Rough figures, taken from calculations and perturbed at random.

For a pair made of Zr-site Sr and Zr-site Sr in monoclinic ZrO2 (P21/c, #14) (remark: the host may rearrange around Sr_Zr–Sr_Zr(0); the host may rearrange around Sr_Zr(0)), the approximate HSE binding energy (positive if they attract) (between neutral defects) is about 1.46 eV.
Approximate HSE predicts the binding energy (positive if they attract) (between neutral defects) for a pair made of Zr-site Sr and Zr-site Ga in monoclinic ZrO2 (remark: the host may rearrange around Ga_Zr–Sr_Zr(0); the host may rearrange around Sr_Zr(0)) to be 0.94 eV.
For a system consisting of a pair made of Si-site Ge and Si-site Ge in alpha-quartz SiO2, the approximate HSE binding energy (positive if they attract) (between neutral defects) is about -0.82 eV.
With approximate HSE, the binding energy (positive if they attract) (between neutral defects) for C on Ge's site next to interstitial O in diamond-cubic Ge (Fd-3m) is about 0.4 eV.
For Hf on Ga's site next to Ti on Ga's site in beta-Ga2O3 (C2/m), we find the approximate HSE binding energy (positive if they attract) (between neutral defects) to be 0.5 eV.
The approximate HSE result for the binding energy (positive if they attract) (between neutral defects) of Ga on Si's site next to interstitial Cu in diamond cubic Si (Fd-3m) is 2.17 eV.
Within approximate HSE, the binding energy (positive if they attract) (between neutral defects) for a pair made of Zr-site Y and Zr-site Y in monoclinic ZrO2 (P21/c, #14) comes to about 0.98 eV.
When a pair made of Zn-site Na and O-site F in B4 ZnO (remark: a level of Na_Zn may be missing) is treated with approximate HSE, the binding energy (positive if they attract) (between neutral defects) is 3.2 eV.
The approximate HSE prediction for the binding energy (positive if they attract) (between neutral defects) of a pair made of a substitutional In atom and a substitutional Ge atom in diamond cubic Si (remark: Ge_Si–In_Si(0) may not be converged) is about -0.01 eV.
